Surrogate-model predictions

With ML-r2SCAN+rVV10, we obtain for CoGa (110) with a ZrSi (010) overlayer an interfacial work of separation of 2.88 J m-2.
With ML-r2SCAN+rVV10, we obtain for NbGa3 (112) with a Na (111) overlayer an interfacial work of separation of 1.13 J m-2.
Calculations on MgAl2O4 (100) with a Sr3Sn2O7 (100) overlayer with ML-r2SCAN+rVV10 yield an interfacial work of separation of 1.8 J m-2.
With ML-r2SCAN+rVV10, we obtain for TiO2 (101) [I4_1/amd] with a ScGe (010) overlayer (remark: this method failed a lab check: work of separation) an interfacial work of separation of 1.35 J m-2.